Estimates for ideal, clean interfaces

formula; method; remark; work of separation [J/m²]
I-4 Ni3P(101) on Fm-3m Cu(111); ML-estimated r2SCAN+rVV10; -; 3.23
CuAu (001) on top of RuP2 (010); ML-estimated r2SCAN+rVV10; this method failed a lab check: work of separation; 2.7